Estimates, from a fitted model

# ML-estimated bulk modulus [GPa]; ML-estimated Debye temperature θ_D [K]
intermetallic Zr2Ti | 92, 280
iron iridium oxide Fe2Ir2O7 | 252, 460
Mn2FeH6 | 79, 560
Te0.9Rh0.1P2.06 | 37.0, 270
EuGaNi4 | 124, 300
RbSrF3 | 42.7, 290
Pt2Mo3N | 376, 410
bismuth neodymium oxide Bi2Nd4O9 | 84, 300
Fe(IO3)2 | 41.5, 260
rhenium lead carbide Re2PbC | 175, 230
strontium lutetium aluminum oxide SrLu2Al2O7 (I4/mmm) | 188, 550
rubidium strontium tungsten oxide Rb2Sr2W3O12 | 42.4, 260
tin molybdenum nitride SnMo2N | 188, 340
intermetallic Mo0.33W0.67 | 300, 400
Li2CaHo2Fe2Ge4 | 77, 320
intermetallic Y5Al3 | 62, 300
ZrAlN | 163, 600
Be4SO7 | 104, 750
Ti1.08Nb0.9P0.02Cr4 | 204, 480
Ni4Sb10.55Sn1.45 | 86, 240
NaPd0.1Pt1.9 | 137, 260
Ba5Te2F18 | 37.7, 230
TbCo3Bi3I3N7 | 51, 220
K5Nd4Si4O16Cl | 82, 410